## Zr24.3Te9O66.7 glass
ML-r²SCAN with HSE06's shift results
remark: a learned potential made the glass; this method failed a lab check
estimated optical band gap (Tauc): 4.1 eV

## germanium-silicon-arsenic-selenium glass (21 at.% Ge, 11 at.% Si, 7 at.% As and 61 at.% Se)
ML-r²SCAN with HSE06's shift results
remark: a learned potential made the glass; this method failed a lab check
estimated optical band gap (Tauc): 1.6 eV

## Si15.5B12.7P6.2O65.6 glass
ML-r²SCAN with HSE06's shift results
remark: a learned potential made the glass; this method failed a lab check
estimated optical band gap (Tauc): 7.9 eV

## Ta22.2Hf6Si3.5O55.3N13 glass
ML-r²SCAN with HSE06's shift results
remark: a learned potential made the glass; this method failed a lab check
estimated optical band gap (Tauc): 3.8 eV

## germanium-antimony-selenium glass (34 at.% Ge, 42 at.% Sb and 24 at.% Se)
ML-r²SCAN with HSE06's shift results
remark: a learned potential made the glass; this method failed a lab check
estimated optical band gap (Tauc): 0.3 eV

## amorphous Hf75Mg14Zr11 oxide
ML-r²SCAN with HSE06's shift results
remark: a learned potential made the glass; this method failed a lab check
estimated optical band gap (Tauc): 5.4 eV

## Ta19.4Al12.9O67.7 glass
ML-r²SCAN with HSE06's shift results
remark: a learned potential made the glass; this method failed a lab check
estimated optical band gap (Tauc): 4.8 eV

## Si13.5Hf7.1Ta6.8Ti4.8O67.8 glass
ML-r²SCAN with HSE06's shift results
remark: a learned potential made the glass; this method failed a lab check
estimated optical band gap (Tauc): 4.6 eV